Read every value below as a machine-learned estimate of what the stated method would give, not as a calculation or measurement. Some random noise has been added.

Going by estimated HSE06, the association energy (neutral pair from neutral constituents, isolated defects minus complex) for a Br dopant on a Si site next to a Pt dopant on a Ge site in zinc-blende SiGe (ordered arrangement of the alloy atoms) should be 1.68 eV.
Estimated r²SCAN solute segregation energy (energy with the dopant at its preferred interface site less that with it in the semiconductor) for the Fe_i defect at the SiGe(110) face beneath a layer of C49-TiSi2 (remark: an idealized interface): -3.2 eV.
At the estimated HSE06 level, the binding energy of the complex (neutral pair from neutral constituents, energy cost of separating the pair) for a complex of a Ba-for-Cu substitution and vanadium at an interstitial site in Cu₂O (Pn-3m) is about 1.7 eV.
In estimated r²SCAN, the segregation energy per dopant atom associated with the P_Si substitutional defect sitting between the Y2Au (relaxed from COD 2018284) film and the SiGe(001) surface (remark: an idealized interface) is about -1.6 eV.
Estimated HSE06 predicts the pair binding energy for neutral pair from neutral constituents (energy cost of separating the pair) for the (Cr_i + S_i) complex in 2H-WSe2 to be about 1.37 eV.
Evaluating the segregation energy per atom (most stable interface position minus a position inside the semiconductor) for the Ni_i defect at the interface that Ge(110) forms with V3Pd (remark: an idealized interface) with estimated r²SCAN gives about -1.54 eV.
In this work, the incremental binding energy (separate cluster and interstitial minus the combined complex, all neutral) for the defect in Si (silicon) made by adding one F atom in an interstitial position to a monovacancy with three Be substituted in its first shell at the estimated HSE06 level is 3.61 eV.
Within the estimated HSE06 approximation, the binding energy (positive if they attract) (between neutral defects) for a nearest-neighbor N_i–Ti_i pair in beta-Si3N4 takes the value 5.5 eV.
Note on one O atom in an interstitial position at the junction of Mo (bcc) and Ge(001) (remark: an idealized interface): interface segregation energy (lowest-energy interface site minus semiconductor bulk site) with estimated r²SCAN is -0.8 eV.
For a system consisting of a chlorine–gold defect pair (Cl_i–Au_i) in rutile germanium dioxide (P4_2/mnm, no. 136), the estimated HSE06 pairing energy (energy cost of separating the pair) for neutral pair from neutral constituents is about 1.53 eV.
The estimated r²SCAN functional places the relaxed work of separation for the Sn(100)/Hf-terminated HfB2(0001) stack with an amount of C equivalent to 0.60 ML between the layers (remark: not checked against measurements) at 2.64 J/m^2.
In the estimated r2SCAN+rVV10 description of the Au(001)/Y2SiO5(-111) interface after the addition of H at an areal density of 10.6 nm^-2 (remark: this method failed a lab check: a work of adhesion's change between two substrates), the relaxed separation work (lower of the values for leaving the impurity on the film or on the substrate) is about 1.1 J/m^2.
As for a pair made of a substitutional tungsten atom and a substitutional chlorine atom in diamond cubic silicon (Fd-3m, #227), the pairing energy (energy released on pairing) for neutral pair from neutral constituents with estimated HSE06 comes out at about 2.6 eV.
Result for the arsenic–hydrogen complex (AsTe–HTe) in TeZn, estimated HSE06 level, pair binding energy for neutral pair from neutral constituents (positive = bound): 0.8 eV.
For the interfacial segregation energy (energy at the preferred interface site, taking the semiconductor interior as zero) of interstitial Mo at the Ge(110) face beneath a layer of Sr5Ge3 (relaxed from COD 8101451) (remark: an idealized interface), estimated r²SCAN yields -2.4 eV.
At the estimated HSE06 level, the binding energy (positive if they attract) (between neutral defects) for the (Ag_In–Co_i) defect complex in bixbyite In2O3 is 2.94 eV.
Using estimated HSE06, we find that the association energy (positive if bound) for neutral defects for a gold atom occupying a molybdenum lattice site adjacent to a lithium atom occupying a molybdenum lattice site (Au_Mo–Li_Mo) in 2H-molybdenum(IV) sulfide is 0.69 eV.
Evaluating the binding energy Eb (neutral defects, energy cost of separating the pair) for the Cl–Cl complex (Cl(As)–Cl(As)) in zinc-blende boron monoarsenide with estimated HSE06 gives about 0.8 eV.
